compound & functional & remark & electron barrier from the first layer into the second [eV] \\
\hline
In0.625Ga0.375As/In0.1875Al0.8125As0.75Sb0.25 on InP(110) & ML-HSE06 with spin–orbit coupling & this method failed a lab check & 0.96 \\
In$_{x}$Ga$_{1-x}$As (x = 0.375)–Zn$_{0.9375}$Mg$_{0.0625}$S$_{0.3125}$Se$_{0.6875}$ heterointerface, strained to GaAs (001) & ML-HSE06 with spin–orbit coupling & this method failed a lab check & 0.50 \\
Cd$_{x}$Mg$_{1-x}$S (x = 0.125)–Si$_{0.71875}$Ge$_{0.1875}$Sn$_{0.09375}$ heterointerface, strained to Si$_{0.0625}$Ge$_{0.9375}$ (110) & ML-HSE06 with spin–orbit coupling & this method failed a lab check & -0.47 \\
In0.25Al0.75As/Hg0.625Mg0.375S on InP(001) & ML-HSE06 with spin–orbit coupling & this method failed a lab check & -1.08 \\
In0.75Al0.0625Ga0.1875P/In0.6875Al0.3125P on GaAs(001) & ML-HSE06 with spin–orbit coupling & this method failed a lab check & 0.28 \\
AlAs–In$_{0.6875}$Ga$_{0.3125}$As$_{0.5}$P$_{0.5}$ heterointerface, strained to GaAs (001) & ML-HSE06 with spin–orbit coupling & this method failed a lab check & -0.39 \\
Al$_{0.3125}$Ga$_{0.6875}$As$_{0.5}$P$_{0.5}$–Zn$_{0.0625}$Mg$_{0.9375}$S$_{0.5}$Se$_{0.5}$ heterointerface, strained to InP (001) & ML-HSE06 with spin–orbit coupling & this method failed a lab check & 0.38 \\
Si0.5Ge0.5/Si0.75Ge0.25 on Ge(001) & ML-HSE06 with spin–orbit coupling & this method failed a lab check & -0.24 \\
InAs0.125P0.875/In0.5Ga0.5As on In0.5Al0.5As(001) & ML-HSE06 with spin–orbit coupling & this method failed a lab check & -0.23 \\
In$_{0.0625}$Al$_{0.5}$Ga$_{0.4375}$N–In$_{x}$Al$_{1-x}$N (x = 0.0625) heterointerface, strained to GaN (0001) & ML-HSE06 with spin–orbit coupling & this method failed a lab check & 0.62 \\
In$_{x}$Ga$_{1-x}$As (x = 0.75)–InAs$_{1-x}$P$_{x}$ (x = 0.0625) heterointerface, strained to GaSb (001) & ML-HSE06 with spin–orbit coupling & this method failed a lab check & 0.03 \\
In$_{x}$Al$_{1-x}$P (x = 0.875)–Si heterointerface, strained to In$_{0.5625}$Al$_{0.4375}$P (001) & ML-HSE06 with spin–orbit coupling & this method failed a lab check & -0.57 \\
In$_{x}$Ga$_{1-x}$As (x = 0.5625)–In$_{x}$Al$_{1-x}$As (x = 0.0625) heterointerface, strained to InP (001) & ML-HSE06 with spin–orbit coupling & this method failed a lab check & 0.69 \\
Si$_{1-x}$Ge$_{x}$ (x = 0.25)–Si$_{1-x}$Sn$_{x}$ (x = 0.03125) heterointerface, strained to GaAs (001) & ML-HSE06 with spin–orbit coupling & this method failed a lab check & -0.12 \\
Ge$_{1-x}$Sn$_{x}$ (x = 0.125)–Al$_{0.8125}$Ga$_{0.1875}$As$_{0.5625}$P$_{0.4375}$ heterointerface, strained to GaAs (110) & ML-HSE06 with spin–orbit coupling & this method failed a lab check & 0.21 \\
GaAs$_{1-x}$P$_{x}$ (x = 0.3125)–Zn$_{x}$Mg$_{1-x}$Se (x = 0.875) heterointerface, strained to Ge (110) & ML-HSE06 with spin–orbit coupling & this method failed a lab check & -0.01 \\